Estimates, from a fitted model

For each compound: ML-estimated bulk modulus [GPa]; ML-estimated energy of formation [eV per atom]
KGe3 31 -0.15
Fe2Si2Mn2O7F2 120 -2.6
LiSi3BO8 80 -3.0
CoNi2 190 -0.03
Nb3N 230 -0.68
Zn0.41Mn2.59O4 180 -2.0
Ir0.91Co0.09O2 290 -0.9
ZrTeS5 25 -0.8
TbH3 90 -0.63
Re2AlO 280 -0.8
CoS1.28Ir0.6 150 -0.42
HfTaTiRe 180 -0.28
Y3AlO6 160 -3.8
Eu2S3 80 -2.2
TeS 17 0.00
Tm2Zr3Si4 120 -0.9
Ni2Mo3C0.78N0.22 320 -0.15
Cs2Sr3Ga3H17 21 -0.32
TiNi2 180 -0.37
EuNiWS6 55 -1.0
PrBiO3 90 -2.5
P0.5Sb1.5WO6 [P-1] 50 -1.9
CsCa4EuAs4 33 -1.2
Ba0.42Ni4Sb4.05Sn7.95 80 -0.27